Calculated results with some random noise added

Calculations on Zr at a Hf site paired with a V_O vacancy in monoclinic HfO2 with approximate HSE06 yield a binding energy when E_F lies at the conduction band's bottom of 0.26 eV.